A fitted model's guesses for known or invented materials (not calculations):

trigonal MnPtTeO6 (space group P-31c) (T/K = 300) was studied in ML-r2SCAN+U, where its median τ_ph (heat carriers) equals 16.8 ps.